# Neural-network predictions for real and hypothetical materials

Formula, Symmetry, Theory, Formation enthalpy [eV per atom]
Rb2NaAu3F12, Pm-3m, ML-r2SCAN, -1.90